Surrogate-model predictions

ML-HSE06 hybrid DFT run on 3C-SiC (F-43m), C on Si's site next to Te on C's site finished: binding energy ((C_Si-Te_C)[2+] formed from C_Si[0] + Te_C[2+], > 0 is attractive) = 1.23 eV
estimated HSE06 hybrid DFT run on monoclinic HfO2 (P21/c), Be on Hf's site next to Nb on Hf's site finished: binding energy (neutral pair from neutral constituents, > 0 is attractive) = 2.86 eV
ML-predicted HSE06 hybrid DFT run on wurtzite gallium(III) nitride, sodium incorporated on the gallium sublattice complexed with arsenic incorporated on the nitrogen sublattice finished: binding energy ((As_N-Na_Ga)[0] formed from As_N[0] + Na_Ga[0], > 0 is attractive) = 1.5 eV
ML-estimated HSE06 hybrid DFT run on 2H-MoS2 (P63/mmc), Te on S's site next to W on Mo's site finished: binding energy (neutral pair from neutral constituents, > 0 is attractive) = -0.04 eV
estimated HSE06 hybrid DFT run on wurtzite beryllia, silicon incorporated on the beryllium sublattice complexed with phosphorus incorporated on the oxygen sublattice finished: binding energy (neutral pair from neutral constituents, > 0 is attractive) = 4.54 eV
ML-HSE06 hybrid DFT run on HZO (Pc), potassium in an interstitial position complexed with chromium in an interstitial position, ordered arrangement of the alloy atoms finished: binding energy (neutral pair from neutral constituents, > 0 is attractive) = 0.96 eV
estimated HSE06 hybrid DFT run on alpha-aluminum oxide, sodium in an interstitial position complexed with copper in an interstitial position finished: binding energy ((Cuᵢ-Naᵢ)[0] formed from Cuᵢ[-] + Naᵢ[+], > 0 is attractive) = 1.29 eV
surrogate HSE06 hybrid DFT run on romarchite (stannous oxide), nitrogen in an interstitial position complexed with lithium in an interstitial position finished: binding energy (E_F at the CBM, > 0 is attractive) = 0.81 eV
ML-predicted HSE06 hybrid DFT run on monoclinic ZrO2 (P21/c), Fe on Zr's site next to N on O's site finished: binding energy ((Fe_Zr-N_O)[+] formed from Fe_Zr[-] + N_O[2+], > 0 is attractive) = 1.32 eV
ML-estimated HSE06 hybrid DFT run on 2H-aluminum nitride, sodium in an interstitial position complexed with carbon incorporated on the nitrogen sublattice finished: binding energy ((C_N-Naᵢ)[4+] formed from C_N[3+] + Naᵢ[+], > 0 is attractive) = -0.59 eV
estimated HSE06 hybrid DFT run on diamond (carbon), sulfur on a lattice site complexed with gallium on a lattice site finished: binding energy ((Ga_C-S_C)[+] formed from Ga_C[-] + S_C[2+], > 0 is attractive) = 2.71 eV
ML-predicted HSE06 hybrid DFT run on anatase (titania), hydrogen in an interstitial position complexed with phosphorus incorporated on the oxygen sublattice finished: binding energy ((P_O-Hᵢ)[0] formed from P_O[-] + Hᵢ[+], > 0 is attractive) = 0.41 eV
ML-estimated HSE06 hybrid DFT run on rutile germania, scandium incorporated on the germanium sublattice complexed with iron incorporated on the germanium sublattice finished: binding energy (E_F at the VBM, > 0 is attractive) = 0.63 eV
ML-HSE06 hybrid DFT run on monoclinic gallium(III) oxide, silicon incorporated on the gallium sublattice complexed with iron incorporated on the gallium sublattice finished: binding energy (E_F at midgap, > 0 is attractive) = 0.02 eV
surrogate HSE06 hybrid DFT run on zinc-blende gallium(III) arsenide (F-43m), nitrogen in an interstitial position complexed with selenium incorporated on the arsenic sublattice finished: binding energy (E_F at the VBM, > 0 is attractive) = -0.16 eV
estimated HSE06 hybrid DFT run on α-quartz SiO2 (P3221), Mg on Si's site next to interstitial Na finished: binding energy (E_F at the CBM, > 0 is attractive) = 0.59 eV